Machine-learning estimates, not calculations

BeO (P63mc), migration of interstitial S, wurtzite, charge -2 by estimated r2SCAN => diffusion barrier 2.19 eV
ZrSiO4 (I41/amd), mobile interstitial Pd carrying total charge +2, zircon-type by surrogate r2SCAN => migration barrier 0.82 eV
fluorite CaF2, vacancy-mediated Zr_Ca (V_Ca partner), q = 0 by surrogate r2SCAN => kinetic barrier to long-range diffusion 2.51 eV
SiC (P63mc), C-site Mg with an adjacent C vacancy with charge -3, 4H by surrogate r2SCAN => diffusion barrier 4.27 eV
rhombohedral LaAlO3, Be interstitial in the +2 charge state by ML-r2SCAN => activation energy for migration 1.39 eV
Ga2O3 (C2/m), C(i)^+2, β-phase by ML-r2SCAN => migration enthalpy 1.32 eV
GaP, F_P + V_P complex with charge -1, zinc-blende by ML-estimated r2SCAN => diffusion barrier 2.6 eV
CdTe (F-43m), S_Te–V_Te pair [+2], zinc-blende by estimated r2SCAN => hopping barrier for long-range diffusion 1.16 eV
ZnTe (F-43m), Be in interstitial configuration in the 0 charge state, zinc-blende by ML-estimated r2SCAN => energy barrier for diffusion (excluding formation) 0.63 eV
HfSiO4 (I41/amd), migration of interstitial N, zircon-type, charge +1 by estimated HSE06 => migration barrier 2.18 eV
TiO2, -6 state of Ca_Ti bound to a nearest-neighbour Ti vacancy, rutile by ML-predicted r2SCAN => rate-limiting migration barrier 1.91 eV
garnet Y3Al5O12, interstitial Sc atoms in the +3 charge state by surrogate r2SCAN => activation energy for migration 1.11 eV
SiGe, diffusing Ta interstitials with charge -1, ordered zinc-blende by ML-r2SCAN => energy barrier for diffusion (excluding formation) 2.03 eV
BN (F-43m), germanium migration by the interstitial mechanism, zinc-blende, charge 0 by ML-estimated HSE06 => migration barrier 1.84 eV
Cu2O, +2 state of Ca(i), cuprite by surrogate HSE06 => migration energy 0.31 eV
rutile GeO2, mobile interstitial Al, q = +1 by estimated HSE06 => hopping barrier for long-range diffusion 1.25 eV
tetragonal ZrO2, C interstitial carrying total charge 0 by ML-predicted r2SCAN => diffusion barrier 1.64 eV
Al2O3 (C2/m), +1 state of the Sc interstitial, θ-phase by ML-estimated r2SCAN => kinetic barrier to long-range diffusion 1.1 eV
In2O3 (Ia-3), W migration by the interstitial mechanism, bixbyite, charge +2 by ML-estimated HSE06 => migration energy 1.74 eV
BAs, vacancy-assisted Zr on B sites (with V_B) with charge +1, zinc-blende by surrogate r2SCAN => hopping barrier for long-range diffusion 3.78 eV
rhombohedral YOF, Hf in interstitial configuration with charge 0 by surrogate r2SCAN => energy barrier for diffusion (excluding formation) 1.86 eV
Si3N4 (P63/m), migration of interstitial I, β-phase, charge +1 by ML-HSE06 => migration energy 0.3 eV
La2O3 (P-3m1), O-site As with an adjacent O vacancy in charge state -1, hexagonal by ML-estimated HSE06 => energy barrier for diffusion (excluding formation) 3.07 eV
GaAs (F-43m), F migration by the vacancy mechanism, zinc-blende, on As's site, paired with a vacancy of As, charge -1 by ML-estimated r2SCAN => long-range migration barrier 2.54 eV
Ag, vacancy-mediated Pt_Ag (V_Ag partner), fcc by ML-estimated r2SCAN => rate-limiting migration barrier 0.89 eV